Estimates from a network trained on simulations (not first-principles results):

According to ML-r2SCAN+rVV10, In2Cu3AgI8Cl4 [P42/mcm] has a predicted band gap of 0.58 eV. According to ML-r2SCAN, La2Al3Ge [Fmmm] has a predicted band gap of 0.00 eV. According to ML-r2SCAN, Zr2CuAl4 [Cmcm] has a predicted band gap of 0.00 eV. According to ML-r2SCAN, SrBiBSe4 [C2/m] has a predicted band gap of 1.58 eV. According to ML-r2SCAN+rVV10, GaHF2 [Pca21] has a predicted band gap of 4.61 eV. According to ML-PBEsol, Ti2SnC [P63/mmc] has a predicted band gap of 0.00 eV. According to ML-r2SCAN+U, Li4CaSi2O7 [P4/mbm] has a predicted band gap of 5.64 eV. According to ML-r2SCAN+rVV10, C6H5AsN2P2 [P-1] has a predicted band gap of 2.14 eV.